Estimates for ideal, clean interfaces

With ML-estimated r2SCAN+rVV10, we obtain for a Pm-3m SrTl(111)/R32 nickel subsulfide (10-11) stack a work of separation of 1.46 J/m². Calculations on a P6_3/m Nb3Te4(10-10)/R-3m diyttrium carbide (10-14) stack with ML-estimated r2SCAN+rVV10 yield a work of separation of 1.82 J/m². With ML-estimated r2SCAN+rVV10, we obtain for a R-3m NaErS2(10-14)/Pnma neodymium scandate (001) stack a work of separation of 1.09 J/m². With ML-estimated r2SCAN+rVV10, we obtain for a F-43m beryllium telluride (110)/Pbca palladium diselenide (001) stack a work of separation of 0.27 J/m². Calculations on P6/mmm LaZn5(0001) on Pm-3m PrHg(110) with ML-estimated r2SCAN+rVV10 yield a work of separation of 2.16 J/m². Calculations on a Cmc2_1 barium zinc fluoride (010)/Pbam red lead (100) stack with ML-estimated r2SCAN+rVV10 yield a work of separation of 0.46 J/m². With ML-estimated r2SCAN+rVV10, we obtain for a P6/mmm ThIr5(0001)/P6_3/mmc Ti2GaC(0001) stack a work of separation of 6.43 J/m². With ML-estimated r2SCAN+rVV10, we obtain for gallium phosphate (01−12) with a vanadium(110) overlayer (remark: this method failed a lab check: a work of adhesion's change between two substrates) a work of separation of 2.43 J/m².